Estimated by a model fitted to DFT

* diamond, Mg_C-Mn_C complex: ML-HSE06 (remark: shallow levels aren't counted) +1/0 level relative to the VBM 2.6 eV
* α-quartz SiO2 (space group P3221), lithium in place of one silicon atom next to substitutional phosphorus on the silicon sublattice: ML-HSE06 (remark: shallow levels aren't counted) thermodynamic -1/-2 level above the valence band 3.51 eV